Machine-learning estimates, not calculations

Calculations on hexagonal Mg(101̄1)/bcc Ta(110) with estimated r2SCAN+rVV10 yield a work of separation of 2.58 J/m².
With estimated r2SCAN+rVV10, we obtain for hexagonal LaZn₅(0001)/cubic Na₂Se(111) (remark: this method failed a lab check: work of separation) a work of separation of 0.68 J/m².
With estimated r2SCAN+rVV10, we obtain for cubic ZnGa₂O₄(110)/spinel ZnCr₂O₄(110) a work of separation of 4.4 J/m².
Calculations on tetragonal MoSi₂(101)/orthorhombic LaAsTe(101) with estimated r2SCAN+rVV10 (remark: this method failed a lab check: work of separation) yield a work of separation of 0.98 J/m².
With estimated r2SCAN+rVV10, we obtain for cubic V₃Ge(110)/L12 Ni₃Si(110) a work of separation of 5.56 J/m².
Calculations on 4H SiC(0001)B/hexagonal Ba₄Ta₂O₉(0001) with estimated r2SCAN+rVV10 yield a work of separation of 1.01 J/m².
Calculations on rock-salt InTe(100)/cubic TiC(100) with estimated r2SCAN+rVV10 yield a work of separation of 0.72 J/m².
With estimated r2SCAN+rVV10, we obtain for MoSi2-type TaNi₂(001)/fcc Cu(100) a work of separation of 3.79 J/m².
Calculations on orthorhombic CoB(110)/cubic HfRu(111) with estimated r2SCAN+rVV10 yield a work of separation of 5.26 J/m².
With estimated r2SCAN+rVV10, we obtain for marcasite-type CuSe₂(101)/orthorhombic TiSi(001) a work of separation of 1.87 J/m².
Calculations on orthorhombic NiSi(111)/chalcopyrite CuInTe₂(001) with estimated r2SCAN+rVV10 (remark: this method failed a lab check: work of separation) yield a work of separation of 1.66 J/m².
With estimated r2SCAN+rVV10, we obtain for the BeO(101̄0)–NiAl(110) interface (remark: this method failed a lab check: a work of adhesion's change between two substrates) a work of separation of 0.74 J/m².